{"formula": "InAl2P3", "sg": "Cc, no. 9", "case": "Pd_In", "xc": "ML-DD-RSH-CAM", "remark": "further charges may be stable", "(0/-) acceptor level above the valence band [eV]": 1.0}